Machine-learning estimates for materials that may not exist (not calculations).

tetragonal Be7NiSi8Sb16 in I-4, tetragonal
functional: ML-DFT-r2SCAN
energy gain of the FM state over the most stable alternative spin configuration: -5 meV per magnetic atom

tetragonal Au4ScGe2 in P42/mnm, tetragonal
functional: ML-DFT-r2SCAN
minimum plasma frequency: 3.73 eV

TiLaZn2 in P21/m
functional: ML-DFT-r2SCAN
fraction of daylight transmitted by a 10-nm-thick film: 22.0 %

V7Sb3F24 in P1
functional: ML-r²SCAN+U
valence band DOS mass: 15.2 m_e